Estimated by a model fitted to DFT

molybdenite (MoS₂) in P6₃/mmc, #194, Mn interstitial paired with a Hf substitutional on Mo by ML-DFT-HSE06 → complex binding energy (energy released on pairing) for neutral defects 3.34 eV
alpha-quartz SiO2 in P3221, interstitial F next to interstitial Si by surrogate DFT-HSE06 → complex binding energy (energy released on pairing) for (Fᵢ–Siᵢ) (q = +1) from Fᵢ (q = -1) + Siᵢ (q = +2) 3.46 eV
4H-SiC in P63mc, B on C's site next to F on Si's site by ML-predicted DFT-HSE06 → complex binding energy (energy released on pairing) for (B_C–F_Si) (q = -2) from B_C (q = -1) + F_Si (q = -1) 1.18 eV
monoclinic HfO₂, N interstitial paired with a Lu substitutional on Hf by surrogate DFT-HSE06 → complex binding energy (energy released on pairing) for (Lu_Hf–Nᵢ) (q = +2) from Lu_Hf (q = -1) + Nᵢ (q = +3) 1.11 eV
diamond-cubic Ge, N interstitial paired with a S substitutional by ML-predicted DFT-HSE06 → complex binding energy (energy released on pairing) for (S_Ge–Nᵢ) (q = 0) from S_Ge (q = 0) + Nᵢ (q = 0) 1.42 eV
bixbyite In2O3 in Ia-3, Li on In's site next to Zn on In's site by estimated DFT-HSE06 → complex binding energy (energy released on pairing) for neutral defects 1.39 eV
quartz-type GeO₂, Lu substitutional on Ge paired with a Li substitutional on Ge by surrogate DFT-HSE06 → complex binding energy (energy released on pairing) for (Li_Ge–Lu_Ge) (q = +1) from Li_Ge (q = +1) + Lu_Ge (q = 0) 2.71 eV
monoclinic O₂Zr in P2₁/c, #14, vanadium interstitial paired with a Sr substitutional on Zr by ML-DFT-HSE06 → complex binding energy (energy released on pairing) for (Sr_Zr–vanadiumᵢ) (q = -3) from Sr_Zr (q = -2) + vanadiumᵢ (q = -1) 0.05 eV
diamond cubic Si in Fd3̄m, #227, Be interstitial paired with a monovacancy by estimated DFT-HSE06 → complex binding energy (energy released on pairing) for Fermi level at the valence band maximum 1.32 eV
Ga₂O₃ in C2/m, #12, B diffusing interstitially, β-phase, q=-1 by ML-predicted DFT-r2SCAN → migration barrier 1.68 eV
HfO₄Zr in Pc, #7, Fe interstitial paired with a Cu substitutional on Zr, ordered alloy by ML-predicted DFT-HSE06 (remark: shallow levels aren't counted) → (-1/0) level relative to the valence band maximum 2.81 eV
cubic Y2O3 in Ia-3, interstitial Co next to interstitial vanadium (V, which isn't a vacancy) by ML-predicted DFT-HSE06 (remark: shallow levels aren't counted) → (+2/+3) level's depth below the conduction band minimum 2.72 eV